# Properties predicted by machine learning for real and hypothetical materials (not first-principles results)

AgFeSeO₄ (space group Imma, orthorhombic) by ML-r2SCAN+U shifted to the HSE06 gap => refractive index at 589 nm (along c) 2.39
Sr₈ScIn₃Co₄O₂₀ (space group P2₁, monoclinic) by ML-r²SCAN => volume 13.4 Å³ per atom
Sr₄Ti₄GeSi₃O₂₀ (space group P1, triclinic) by ML-r²SCAN => bulk over shear modulus 1.91
Ca₉SnGe₂Ru₃O₂₁ (space group P3̄, trigonal) by ML-r²SCAN => estimated band gap with spin-orbit coupling 0.26 eV
KAlI₂ (space group P4/mmm, tetragonal) by ML-r2SCAN + spin-orbit coupling => conduction spin splitting coefficient α 0.0000 eV Å
V₂Pd₂GaC₃ (space group P6₃/mmc, hexagonal) by ML-r²SCAN => magnetisation 0.017 T
YCuO₃ (space group Pm3̄m, cubic) by ML-r²SCAN => elastic constant (C11) 402 GPa
CaV₂Al₂ (space group I4/mmm, tetragonal) by ML-r²SCAN => Debye temperature 425 K